Approximate values from a learned model:

Formula & Symmetry & Case & Functional & Remark & Result \\
\hline
P4/mcc TaTe4(100) on Fm-3m Ag(111) & - & - & ML-r²SCAN+rVV10 & - & contact potential difference 0.34 eV \\
Tl3TcO2(CN)4 & P-1 & - & ML-r²SCAN & - & mean polar LO phonon energy 17.8 meV \\
triclinic Cl1 H3 Li7 N2 O2 & P-1 & - & ML-r²SCAN+rVV10 shifted to the HSE06 gap & - & n(0) 1.63 \\
NaZn2GaTe4 & I-42m & - & ML-HSE06+D3 & - & net magnetic moment μ 0.000 μB/atom \\
orthorhombic thulium zinc silicide (Tm₃Zn₄Si₄) & Immm & - & ML-r²SCAN & - & elastic modulus (E) 156 GPa \\
Zn2SnSiAs4 & I-4 & (001) surface, from the bulk band edges & ML-HSE06 & - & CBM depth below vacuum 3.99 eV \\
tetragonal Mg₂PdHg₈ intermetallic & P4/mmm & - & ML-r²SCAN & - & volume-specific absorption cross-section σ_abs/V of a small sphere in H₂O (400–700 nm) 12.4 μm²/μm³ \\
tetragonal Ba1 S2 Te4 & P-42m & - & ML-r²SCAN+rVV10 & - & ε2^inter(0.5 eV) 26.4 \\
monoclinic potassium chromium vanadium selenide (K₂CrVSe₄) & P2/m & - & ML-r²SCAN shifted to the HSE06 gap & - & estimated E_onset − Eg 0.171 eV \\
Cu2GaSbS4 & I-4 & - & ML-r²SCAN & - & frequency of the uppermost LO branch as q → 0 346 cm^-1 \\
Pr3CS2 & Fddd & - & ML-r²SCAN & - & ΘD 358 K \\
monoclinic Au2 Cu6 Hf3 Mn3 Zn1 & Cm & - & ML-r²SCAN & probably metallic, and in good metals electrons carry most of the heat & lower limit of lattice thermal conductivity 0.779 W/(m·K) \\